# Properties predicted by machine learning

1. La [P6₃/mmc], palladium dissolved at low concentration: ML-r2SCAN meta-GGA heat of solution from its element -0.85 eV
2. C [P6₃/mmc], ruthenium dissolved at low concentration: ML-r2SCAN+rVV10 heat of solution from its element 5.32 eV